Output of a DFT surrogate for real and hypothetical materials

Crystal & Method & Remark & Work of separation [J/m²] \\
\hline
Fd-3m Si(100) covered by P6/mmm NdGa2(10-11) & ML-r2SCAN+rVV10 & this method failed a lab check & 2.1 \\
I-42d AgInS2(101) covered by Fm-3m KCl(110), lattice match 2 & ML-r2SCAN+rVV10 & this method failed a lab check & 0.4 \\
R-3m Ge4As2Te7(0001) covered by R-3m KDyS2(0001) & ML-r2SCAN+rVV10 & this method failed a lab check & 0.3 \\
P21/m HfSe3(001) on Fm-3m Mg2Ge(110) & ML-r2SCAN+rVV10 & this method failed a lab check & 0.8 \\
Pmc21 InGaN2(010) [wurtzite (10-10)] on Fm-3m NaCl(100) & ML-r2SCAN+rVV10 & this method failed a lab check & 0.6 \\
P6/mmm YbSi2(11-20) on P4/nmm LaSF(001) & ML-r2SCAN+rVV10 & this method failed a lab check & 0.8 \\
P4_2/mnm CrO2(100) covered by P2/c ScTaO4(010) & ML-r2SCAN+rVV10 & this method failed a lab check & 1.1 \\
Fm-3m LiBr(100) covered by Pnma Ir2Si(100) & ML-r2SCAN+rVV10 & this method failed a lab check & 0.9 \\
P6_3mc InAs(11-20) covered by P-43m Cu3TaSe4(100), lattice match 2 & ML-r2SCAN+rVV10 & this method failed a lab check & 0.6 \\
P6_3/mmc WSe2(0001) covered by Fm-3m Na2O(110) & ML-r2SCAN+rVV10 & this method failed a lab check & 0.4 \\
Pnma LaAsTe(001) covered by P6_3/mmc Re(10-10) & ML-r2SCAN+rVV10 & this method failed a lab check & 2.4 \\
P4_2/mnm SnO2(110) covered by Im-3m Cs(111) & ML-r2SCAN+rVV10 & this method failed a lab check & 1.4 \\